Estimated by a model fitted to DFT

indium gallium zinc oxide [P2/m], O self-interstitial paired with a Ge dopant on a Ga site, ordered alloy structure
functional: ML-hybrid DFT (HSE06)
remark: shallow levels aren't counted
transition level below conduction band (+1/-1): 0.64 eV

α-quartz silicon(IV) oxide [P3221], Fe at an interstitial site paired with a Ge dopant on a Si site
functional: ML-predicted hybrid DFT (HSE06)
remark: shallow levels aren't counted
transition level below conduction band (-1/-2): 0.39 eV

CuAu-type In0.5Ga0.5As, Li at an interstitial site paired with H at an interstitial site, ordered alloy structure
functional: ML-hybrid DFT (HSE06)
remark: shallow levels aren't counted
transition level below conduction band (+2/0): 0.13 eV

hafnium dioxide [Pca21], Sc dopant on a Hf site paired with a P dopant on a Hf site
functional: ML-predicted hybrid DFT (HSE06)
remark: shallow levels aren't counted
transition level below conduction band (0/-2): 1.73 eV

cubic Sc2O3 [Ia-3], Nb on Sc's site next to interstitial N
functional: surrogate hybrid DFT (HSE06)
remark: shallow levels aren't counted
transition level below conduction band (+1/0): 2.15 eV

rutile titanium(IV) oxide [P42/mnm], Fe at an interstitial site paired with a Mo dopant on a Ti site
functional: surrogate hybrid DFT (HSE06)
remark: shallow levels aren't counted
transition level below conduction band (+1/0): 0.25 eV

ZB gallium monoarsenide, Ni at an interstitial site paired with a vacancy on the As sublattice
functional: ML-predicted hybrid DFT (HSE06)
remark: shallow levels aren't counted
transition level below conduction band (+1/0): 0.66 eV

gallium(III) antimonide-I, F at an interstitial site paired with an O dopant on a Sb site
functional: ML-predicted hybrid DFT (HSE06)
remark: shallow levels aren't counted
transition level below conduction band (0/-2): 0.04 eV

alpha-beryllium monoxide, N dopant on an O site paired with a Li dopant on a Be site
functional: surrogate hybrid DFT (HSE06)
remark: shallow levels aren't counted
transition level below conduction band (+2/+1): 8.26 eV

zincblende aluminium arsenide [F-43m], Be at an interstitial site paired with a Sr dopant on an Al site
functional: surrogate hybrid DFT (HSE06)
remark: shallow levels aren't counted
transition level below conduction band (+1/-1): 0.41 eV

α-aluminium oxide, Co at an interstitial site paired with a Ta dopant on an Al site
functional: ML-predicted hybrid DFT (HSE06)
remark: shallow levels aren't counted
transition level below conduction band (+2/+1): 3.04 eV

2H-molybdenum(IV) sulfide [P63/mmc], F at an interstitial site paired with a Sc dopant on a Mo site
functional: ML-predicted hybrid DFT (HSE06)
remark: shallow levels aren't counted
transition level below conduction band (-2/-3): 0.3 eV

w-aluminium nitride, Lu dopant on an Al site paired with a Li dopant on an Al site
functional: ML-hybrid DFT (HSE06)
remark: shallow levels aren't counted
transition level below conduction band (+2/+1): 5.54 eV

alpha-quartz germanium oxide [P3121], Ti dopant on a Ge site paired with a Na dopant on a Ge site
functional: ML-hybrid DFT (HSE06)
remark: shallow levels aren't counted
transition level below conduction band (0/-1): 3.74 eV

ordered Hf0.5Zr0.5O2 [Pc], F dopant on an O site paired with a C dopant on a Hf site, ordered alloy structure
functional: ML-estimated hybrid DFT (HSE06)
remark: shallow levels aren't counted
transition level below conduction band (+2/+1): 4.75 eV

zincblende Si0.5Ge0.5, Fe at an interstitial site paired with Cu at an interstitial site, ordered alloy structure
functional: surrogate hybrid DFT (HSE06)
remark: shallow levels aren't counted
transition level below conduction band (+2/+1): 0.93 eV

wurtzite gallium mononitride [P63mc], Mn at an interstitial site paired with a Li dopant on a Ga site
functional: estimated hybrid DFT (HSE06)
remark: shallow levels aren't counted
transition level below conduction band (0/-1): 0.43 eV

monoclinic zirconium oxide, Cu dopant on a Zr site paired with a Ca dopant on a Zr site
functional: ML-estimated hybrid DFT (HSE06)
remark: shallow levels aren't counted
transition level below conduction band (-4/-5): 1.68 eV

zincblende boron monoarsenide, Ga dopant on a B site paired with a C dopant on a B site
functional: ML-estimated hybrid DFT (HSE06)
remark: shallow levels aren't counted
transition level below conduction band (0/-1): 0.19 eV

c-indium sesquioxide, Ge dopant on an In site paired with an As dopant on an O site
functional: ML-estimated hybrid DFT (HSE06)
remark: shallow levels aren't counted
transition level below conduction band (+4/+2): 1.37 eV

cubic Y2O3 [Ia-3], Al on Y's site next to Ba on Y's site
functional: ML-estimated hybrid DFT (HSE06)
remark: shallow levels aren't counted
transition level below conduction band (+1/0): 4.69 eV

4H-carborundum [P63mc], Se dopant on a C site paired with a Mg dopant on a Si site
functional: ML-predicted hybrid DFT (HSE06)
remark: shallow levels aren't counted
transition level below conduction band (+1/0): 2.78 eV

2H-tungsten(IV) selenide, S dopant on a Se site paired with a Re dopant on a W site
functional: estimated hybrid DFT (HSE06)
remark: shallow levels aren't counted
transition level below conduction band (+1/0): 0.45 eV

BN [F-43m], Ge on B's site next to P on N's site
functional: ML-estimated hybrid DFT (HSE06)
remark: shallow levels aren't counted
transition level below conduction band (+1/-1): 0.81 eV